* NiCo2Cl8 in P21/m: ML-DFT-r2SCAN E_f -0.8 eV/atom
* Si19.8Al11.2La5O64 glass: ML-DFT-r2SCAN (remark: a learned potential made the glass) formation energy -3.1 eV/atom
* Bi2Si3(010) slab in Cmcm: ML-DFT-r2SCAN work function Φ 3.9 eV
* InP–SiGe (Ge content 25%) heterointerface on a (001) Si0.03125Ge0.84375Sn0.125 substrate: ML-HSE06 + spin-orbit coupling (remark: this method failed a lab check) barrier height for electrons going from InP to Si0.75Ge0.25 -0.4 eV
* Ta3VMo6O24 in R3: ML-DFT-r2SCAN total (electronic + ionic) dielectric constant 18
* Sr3MgPdS6 in R-3c: ML-DFT-r2SCAN (remark: without LO-TO splitting) highest optical phonon frequency at Γ 350 cm-1
* Au3RhO6 in P-1, for T = 300 K: ML-DFT-r2SCAN isotope-pure lattice thermal conductivity (LTC) 20 W/m·K
* C15H14N4O in P21: ML-r2SCAN+rVV10 estimated band-gap energy 2.9 eV
* TlI(001) on top of Mg2PN3(100): ML-r2SCAN+rVV10 (remark: this method failed a lab check) work of separation 0.6 J/m^2
* Mg3Pa2Ta4N12 in P-1, (011) surface: ML-DFT-r2SCAN VBM depth below vacuum 5.2 eV
* KBaNbS4 in Pnma, interstitial H atom: an ML model of the study of a defect (r2SCAN+rVV10, against HSE06's band edges) (remark: further charges may be stable) defect formation energy for a midgap Fermi level, minimized over the allowed atomic chemical potentials 1.3 eV
* barium metaantimonate in P-31m, S atom occupying a Sb lattice site: ML-DFT-HSE06 (remark: further charges may be stable) (+/0) charge transition level above the VBM 2.9 eV
* Tl2CdTiS6(100) slab in I4mm: ML-r2SCAN+rVV10 γ_surf 0.4 J/m^2
* P6/mmm YSi2(11-20) on Pna21 MgSiN2(100): ML-r2SCAN+rVV10 with HSE06 band edges (remark: this method failed a lab check) n-type Schottky barrier height 2.8 eV
* NbAs2O7 in P21: ML-DFT-r2SCAN modulus of elasticity in shear 26 GPa
* B-type pentoxide-type Ta2O5(110)/K(110) interface: ML-r2SCAN+rVV10 with HSE06 band edges n-type Schottky barrier height 0.6 eV
* Hf21.2Nb6.6Ta3.8O68.4 glass: ML-r2SCAN+rVV10 (remark: a learned potential made the glass) Young modulus 127 GPa
* silver aluminium oxide in R-3m, neutral vacancy on the Ag sublattice, at the Ag-rich extreme: ML-DFT-r2SCAN defect formation energy 1.5 eV
* USiGeRh2 in P4/nmm: ML-r2SCAN, quasi-harmonic to first order mean linear thermal expansion coefficient at 300 K from r2SCAN 9 ppm/°C
* P17.4B16.7O60.6N5.3 glass: ML-r2SCAN+rVV10 (remark: a learned potential made the glass) Young modulus 52 GPa
* Pb21.1Ti14.5Al5.8O58.7 glass: ML-DFT-r2SCAN (remark: a learned potential made the glass) ε_s 21
* PtSiS in Pbca, platinum–silicon anti-site defect pair, charge: 0: ML-r2SCAN+rVV10 antisite pair formation energy (nearby sites) 3.7 eV
* BaLa2PtO5 in P4/mbm, C atom occupying an O lattice site: ML-r2SCAN with HSE06 band edges (remark: further charges may be stable) (0/-) charge transition level above the VBM 2.0 eV
* K2CdTe in Fm-3m: ML-DFT-HSE06 estimated band-gap energy 1.7 eV